Estimates from a network trained on simulations for materials that may not exist (not first-principles results).

CaIr2In7 (space group I4/mmm)
functional: ML-DFT-r2SCAN
bulk modulus: 79 GPa

GeS (001) (Pnma)/GdGaO<sub>3</sub> (001) (Pnma)
functional: ML-r2SCAN+rVV10
remark: this method failed a lab check
ideal work of separation: 0.7 J/m^2

AgRhN<sub>4</sub> (space group I4<sub>1</sub>/a)
functional: ML-DFT-r2SCAN
ε(0): 14

Nb (110) bonded to PbO (001)
functional: ML-r2SCAN+rVV10
remark: this method failed a lab check
ideal work of separation: 0.9 J/m^2